Output of a DFT surrogate for real and hypothetical materials (not first-principles results)

Ge2ON2 (Cmc2_1, No. 36), C_O center
functional: ML-r2SCAN with HSE06 band edges
remark: further charges may be stable
charge-state transition level (−/0) referenced to the VBM: 3.49 eV

Cs4SiTe4 (P2_12_12_1, No. 19), V_Te center
functional: ML-r2SCAN with HSE06 band edges
remark: further charges may be stable
charge-state transition level (−/0) referenced to the VBM: 2.27 eV

Mn25CrCl9O32 (R-3m, No. 166), O_i center
functional: ML-r2SCAN with HSE06 band edges
remark: further charges may be stable
charge-state transition level (−/0) referenced to the VBM: 1.29 eV

KGaGeS4 (P2_1, No. 4), Dy_K center
functional: ML-r2SCAN+rVV10 with HSE06 band edges
remark: further charges may be stable; 4f levels left out
charge-state transition level (−/0) referenced to the VBM: 3.05 eV

Mg2B2O5 (P-1, No. 2), Be_B center
functional: ML-DFT-HSE06
remark: further charges may be stable
charge-state transition level (−/0) referenced to the VBM: 1.30 eV

Sr3GeS (I-42m), Li on Sr's site
functional: ML-DFT-HSE06
remark: further charges may be stable
charge-state transition level (−/0) referenced to the VBM: 0.07 eV

Cu2ZnGeS4 (I-42m, No. 121), Co_Ge center
functional: ML-DFT-HSE06
remark: further charges may be stable
charge-state transition level (−/0) referenced to the VBM: 0.28 eV

La2WO6 (Pmn21), Ga on La's site
functional: ML-DFT-HSE06
remark: further charges may be stable
charge-state transition level (−/0) referenced to the VBM: 3.87 eV

Ba2BeIn2Se6 (barium beryllium indium selenide) (Cc, No. 9), Cr_In center
functional: ML-DFT-HSE06
remark: further charges may be stable
charge-state transition level (−/0) referenced to the VBM: 1.25 eV

MgCdTe2 (magnesium cadmium telluride) (R3m, No. 160), Ni_Cd center
functional: ML-r2SCAN+rVV10 with HSE06 band edges
remark: further charges may be stable
charge-state transition level (−/0) referenced to the VBM: 1.45 eV

NaP15 (sodium phosphide) (P-1, No. 2), V_Na center
functional: ML-r2SCAN+rVV10 with HSE06 band edges
remark: further charges may be stable
charge-state transition level (−/0) referenced to the VBM: 0.36 eV

Si2Se3S (Cm, No. 8), N_S center
functional: ML-DD-RSH-CAM
remark: further charges may be stable
charge-state transition level (−/0) referenced to the VBM: 1.60 eV

NdMoO4Br (P-1, No. 2), S_O center
functional: ML-DD-RSH-CAM
remark: further charges may be stable; 4f levels left out
charge-state transition level (−/0) referenced to the VBM: 3.35 eV

monoclinic Sr2CaWO6, Cr_Sr center
functional: ML-r2SCAN with HSE06 band edges
remark: further charges may be stable
charge-state transition level (−/0) referenced to the VBM: 4.16 eV

ZnHfN2 (zinc hafnium nitride) (I4_1/amd, No. 141), N_i center
functional: ML-DFT-HSE06
remark: further charges may be stable
charge-state transition level (−/0) referenced to the VBM: 1.02 eV

FeInO3 (iron indium oxide) (Pna2_1, No. 33), Ni_In center
functional: ML-r2SCAN with HSE06 band edges
remark: further charges may be stable
charge-state transition level (−/0) referenced to the VBM: 1.59 eV

LaWN3 (lanthanum tungsten nitride) (C2/c, No. 15), Eu_La center
functional: ML-r2SCAN with HSE06 band edges
remark: further charges may be stable
charge-state transition level (−/0) referenced to the VBM: 2.21 eV

BaSnS3 (barium tin sulfide) (Pnma, No. 62), Al_Sn center
functional: ML-r2SCAN+rVV10 with HSE06 band edges
remark: further charges may be stable
charge-state transition level (−/0) referenced to the VBM: 0.46 eV

CuGa2AsTe2 (I-4m2, No. 119), Ge_As center
functional: ML-r2SCAN+rVV10 with HSE06 band edges
remark: further charges may be stable
charge-state transition level (−/0) referenced to the VBM: 0.02 eV

Zn4V2O9 (zinc vanadium oxide) (P2_1, No. 4), Nb_V center
functional: ML-DFT-HSE06
remark: further charges may be stable
charge-state transition level (−/0) referenced to the VBM: 3.76 eV

RhSbSe (P2_13, No. 198), F_Se center
functional: ML-r2SCAN with HSE06 band edges
remark: further charges may be stable
charge-state transition level (−/0) referenced to the VBM: 1.11 eV

Mg2NbN3 (magnesium niobium nitride) (Cmc2_1, No. 36), V_N center
functional: ML-r2SCAN with HSE06 band edges
remark: further charges may be stable
charge-state transition level (−/0) referenced to the VBM: 3.52 eV

ZnTiTeO6 (P-31c, No. 163), C_O center
functional: ML-DFT-HSE06
remark: further charges may be stable
charge-state transition level (−/0) referenced to the VBM: 3.15 eV

Ca2ThSi8O20 (I422, No. 97), Ni_Ca center
functional: ML-DD-RSH-CAM
remark: further charges may be stable
charge-state transition level (−/0) referenced to the VBM: 7.23 eV